A fitted model's guesses for materials that may not exist

formula  symmetry  functional  onset of direct absorption at 10 per μm [eV]
orthorhombic Li2MnSe2  Ibam  ML-r²SCAN+rVV10 shifted to the HSE06 gap  3.92
orthorhombic Ca3SnTe4  Cmmm  ML-r²SCAN+rVV10 shifted to the HSE06 gap  2.72
monoclinic MnCo3Te4  Cm  ML-r²SCAN shifted to the HSE06 gap  1.61
tetragonal Cs3Mg2Cl7  I4/mmm  ML-r²SCAN shifted to the HSE06 gap  7.22
orthorhombic FrZn2P  Cmcm  ML-r²SCAN+rVV10 shifted to the HSE06 gap  1.70
tetragonal Rb2HgSnTe4  I-42m  ML-r²SCAN+rVV10 shifted to the HSE06 gap  2.13
trigonal MgAl2S2Se2  P3m1  ML-r²SCAN+rVV10 shifted to the HSE06 gap  4.50
monoclinic P2S7  P21/c  ML-r²SCAN+rVV10 shifted to the HSE06 gap  3.47
triclinic KTcH2Br8  P-1  ML-r²SCAN+rVV10 shifted to the HSE06 gap  1.18
triclinic Mg10GeO11  P-1  ML-r²SCAN+U shifted to the HSE06 gap  4.62
H15C20O2F3  C2  ML-r²SCAN+rVV10 shifted to the HSE06 gap  4.17
orthorhombic AcScS3  Pnma  ML-r²SCAN shifted to the HSE06 gap  3.48
tetragonal ScNbVO6  P42nm  ML-r²SCAN+U shifted to the HSE06 gap  3.94
monoclinic ThB4Se8  C2/c  ML-r²SCAN shifted to the HSE06 gap  2.91
Ca2GaOsO6  P21/c  ML-r²SCAN shifted to the HSE06 gap  2.88
rhombohedral NiCo2NdO6  R3  ML-r²SCAN+U shifted to the HSE06 gap  1.97